Estimates, from a fitted model

Columns: ML-estimated atomic volume Ω [Å³]; ML-estimated Debye temperature [K]; ML-estimated bulk modulus [gigapascals]; ML-estimated room-temperature thermal conductivity [W/(m K)]; ML-estimated shear modulus [gigapascals]
Tl(IO$_3$)$_3$ (thallic iodate) = 15.6 195 31.8 1.10 15.9
AsIr = 15.7 290 201 11.2 76
Be$_{2.85}$Zn$_{0.15}$Mg$_4$Ge$_3$SO$_{12}$ = 12.7 569 114 6.1 51
monoclinic TlB$_4$PS$_2$I$_{10}$F$_6$ (P2$_1$/c, #14) = 29 117 10.5 0.81 5.0
K4MgAs1.6P0.4 = 36 204 17.7 1.15 8.1
GaAuF4 = 13.7 243 54 1.62 23.1
AgLaO$_2$ = 19.3 250 94 4.75 26.0
CaCuSe2O6 (P21/c) = 14.5 326 42.8 2.34 22.9
NiFe$_2$Ge$_2$ = 12.8 369 153 6.3 65
Mg$_5$Si$_2$O$_8$Cl$_2$ = 12.4 619 99 4.68 57
MgZrS$_3$ = 21 352 70 2.25 35.0
TaPbO3 = 13.6 333 165 9.7 78
KBaSb = 41 172 22.5 1.07 12.6
Cs$_2$CuCl$_2$Br$_2$ = 34 122 14.9 0.67 5.7
Rb3Nb2Br6.3Cl2.7 = 31 143 14.5 0.65 8.1
Sr$_2$W$_2$O$_6$F = 13.3 376 136 2.31 61